{"formula": "MoZnF5", "sg": "C2/c, monoclinic", "xc": "ML-r2SCAN+U", "atomic volume [Å³ per atom]": 14}
{"formula": "MgAg2GeTe4", "sg": "I-4, tetragonal", "case": "T/K = 300", "xc": "ML-r2SCAN+rVV10", "τ_median of heat-conducting phonons [ps]": 17}
{"formula": "RhCrTi", "sg": "Cmcm, orthorhombic", "xc": "ML-r2SCAN", "maximum plasma energy ħω_p [eV]": 3.5}
{"formula": "Ga2ZnSrSe5", "sg": "R-3c, rhombohedral", "xc": "ML-r2SCAN", "crystal binding energy relative to isolated atoms [eV atom⁻¹]": 3.4}
{"formula": "CoRhPtTi", "sg": "Fmmm, orthorhombic", "xc": "ML-r2SCAN", "rms band velocity at the Fermi level [×10⁵ m/s]": 4.5}
{"formula": "K3SiSe3", "sg": "C2/c, monoclinic", "case": "neutral V_Se center", "xc": "ML-r2SCAN+rVV10", "total magnetic moment change ΔM upon vacancy formation [μ_B]": 0.00}
{"formula": "NH4TcTe3O6", "sg": "R3", "xc": "ML-r2SCAN", "crystal binding energy relative to isolated atoms [eV atom⁻¹]": 3.8}
{"formula": "Cr4MgCdSe8", "sg": "F-43m, cubic", "xc": "ML-HSE06", "birefringence": 0.00}
{"formula": "CoSrP", "sg": "P63/mmc, hexagonal", "xc": "ML-r2SCAN", "luminous transmittance of a 10 nm thick film [%]": 42}
{"formula": "Al3IrZr3", "sg": "Cmcm, orthorhombic", "xc": "ML-r2SCAN", "crystallographic density Dx [g/cm³]": 7.0}
{"formula": "Zr2Se3", "sg": "P-31c", "xc": "ML-r2SCAN", "wavelength of the dip in R(λ) [nm]": 570}
{"formula": "Ca3Ir2Zn4", "sg": "C2/m", "xc": "ML-r2SCAN", "ρλ product along the least favorable axis [×10⁻¹⁶ Ω m²]": 32}